Estimates, from a fitted model

For each compound: ML-estimated highest optical phonon frequency [THz]; ML-estimated Debye temperature [K]; ML-estimated enthalpy of formation from the elements [eV/atom]
Te2CrWO9 = 28.3, 337, -1.71
BaFe0.5Ru0.5O3 = 21.1, 410, -2.25
Zn4Ta2O9 = 24.3, 390, -2.42
CuH6C4S4O2 = 96.4, 249, -0.21
BSF = 40.4, 222, -1.57
Ba2Fe0.81Ni0.19TeO6 = 22.4, 390, -2.31
SmMg2Ge2 = 8.50, 333, -0.60
Zn4HgPSeS6 = 15.5, 264, -0.70
CaTi(GeO3)3 = 27.8, 486, -2.45
Ca2Cd2Fe8.4Co3.6O22 = 20.7, 542, -1.78
PtSe2Br12 = 8.32, 122, -0.28
Ca5Al6CdWO18 = 27.9, 442, -3.17
Cs9O2 = 6.57, 60.9, -0.62
NaVSi1.98Te0.02O6 = 31.7, 606, -2.88
LiS2 = 15.7, 381, -0.75
CoP0.91As2.09 = 12.1, 453, -0.30
Na0.98K0.02F = 8.03, 482, -2.99
Mn2CoP2H8O12 = 89.3, 456, -1.70
ordered Zn0.5Cd0.5CO3 = 43.2, 445, -1.62
EuBr3 = 5.50, 149, -2.03
La3Ta3MnO13 = 25.3, 400, -3.35
Cs7Mg3Cl13 = 9.35, 170, -2.34
Mg2As1.83P0.17O7 = 32.2, 539, -2.22
Hf0.1Nb0.9C2 = 29.6, 732, -0.37
NaPrH8S7 = 68.1, 237, -0.64
Tb3CN = 13.9, 346, -1.00
YbP2Ru2 = 13.4, 327, -1.04
Hg2Ga2S5 = 12.4, 204, -0.60
RbIF4 = 16.0, 162, -2.00
BeRuH9 = 80.6, 376, 0.03
Li0.88Nb3O0.3N3.7 = 21.3, 503, -1.30
Ba0.98Sr0.02MnO3 = 18.4, 401, -2.58